Every entry in this file is a machine-learned estimate of what the listed functional would return, not a calculated or measured result. Some random noise has been added.

Here the relaxed interfacial work of separation for the NiAl (110)-on-Y-terminated YB₂ (112̄1) interface carrying a sheet density of 2.8e14 chlorine atoms per cm² (remark: this method has passed no lab check, and failed one on pairs that react) is given by ML-estimated r2SCAN+rVV10 as 0.8 J/m².
Method: ML-estimated r2SCAN+rVV10; property: relaxed separation work; structure: the Pt₃Sn (111)/S-terminated Ti₂SC (0001) interface with 9.6e14 oxygen atoms per square centimetre (remark: this method has passed no lab check, and failed one on pairs that react); value: 0.5 J/m².
With ML-estimated r2SCAN+rVV10, the relaxed adhesion energy (work per area to split the interface, minimized over which surface keeps the impurity) for the interface between Rh (111) and rutile-type TiO₂ (101) containing 8.0 atoms/nm² of manganese (remark: this method failed a lab check: a work of adhesion's change between two substrates) is about 1.9 J/m².
With exchange and correlation described by ML-estimated r2SCAN+rVV10, the relaxed adhesion energy (work per area to split the interface, minimized over which surface keeps the impurity) for Sn (100) on MoB₂ (101̄4) with titanium impurities at 1.4e15 cm⁻² trapped beneath the film (remark: this method has passed no lab check, and failed one on pairs that react) is about 3.6 J/m².
In the case of Al-terminated LiAlO₂ (101) covered first with 4.8 atoms of nitrogen per square nanometre and then with In (101) (remark: not checked against measurements), the work of separation (relaxed separated slabs minus the joined interface, per unit area, with the impurity on its preferred side) from ML-estimated r²SCAN is about 1.67 J/m².
For the relaxed work of separation (cost per unit area of detaching the film, with the impurity on the more favourable face) for the Li (110)/HfC (110) boundary decorated with chlorine at 10.4 atoms per nm² (remark: this method has passed no lab check, and failed one on pairs that react), the ML-estimated r2SCAN+rVV10 value is about 2.08 J/m².
The entry for a film of Cu₃Au (111) on VB (101) with oxygen impurities at 8.9e14 cm⁻² at the interface (remark: not checked against measurements) records the ML-estimated r²SCAN relaxed separation work (lower of the values for leaving the impurity on the film or on the substrate) as about 0.02 J/m².
The ML-estimated r²SCAN value of the relaxed work of separation (cost per unit area of detaching the film, with the impurity on the more favourable face) for the Co (0001)/Ta₂O₅ (100) interface with 2.5 atoms of boron per square nanometre (remark: not checked against measurements) is 1.2 J/m².
This section concerns Os (0001) on β-gallia-type Ga₂O₃ (100) with 9.5 nitrogen atoms per square nanometre where the two meet (remark: not checked against measurements), whose film-substrate work of separation (including relaxation, with the impurity remaining on the surface where it is more stable) in ML-estimated r²SCAN is 0.1 J/m².
Here the relaxed film-substrate work of separation for the interface between TiAl (101) and tetragonal zirconia-type HfO₂ (101) containing chlorine at an areal density of 3.3 nm^-2 (remark: not checked against measurements) is given by ML-estimated r²SCAN as 0.2 J/m².
Based on ML-estimated r2SCAN+rVV10, the relaxed work of separation (cost per unit area of detaching the film, with the impurity on the more favourable face) for Pt (001) bonded to SrHfO₃ (001) with 7.4 atoms of manganese per square nanometre in between (remark: this method failed a lab check: a work of adhesion's change between two substrates) is estimated at 1.82 J/m².
The ML-estimated r2SCAN+rVV10 functional places the separation energy per unit area (after relaxation, impurity kept on the side that minimizes the energy) for a layer of Pd (111) on a substrate of BaO (001) with sulfur at a coverage of 0.47 ML sandwiched between them (remark: this method failed a lab check: a work of adhesion's change between two substrates) at 0.9 J/m².
